Formula & Symmetry & Method & Remark & Result \\
\hline
Nb$_{12}$In$_3$W & Ama2, #40 & ML-r²SCAN & - & reflectivity at 650 nm 61.5 % \\
ThGe & Pnma, #62 & ML-r²SCAN & probably metallic, and in good metals electrons carry most of the heat & glass limit of κ$_{lat}$ 0.514 W/m-K \\